Estimates, from a fitted model

For each compound: ML-estimated band gap [eV]; ML-estimated highest phonon frequency [cm⁻¹]; ML-estimated thermal conductivity [W/(m K)]
Al0.95Ga0.05As0.43Sb0.57: 1.6, 370, 10.9
NaSbV0.5As1.5O8: 2.9, 990, 3.14
Zn1.07Mn1.93O4: 2.1, 670, 4.90
Ga4Bi3O10: 2.6, 790, 3.17
Ba2As1.7P0.3Se5 [P-3m1]: 1.5, 370, 0.59
LiLaSiTe4: 1.4, 410, 0.84
RbNa13ZrMn2S11: 2.7, 360, 1.30
Mn0.18Zn2.82FeO4: 3.0, 600, 6.3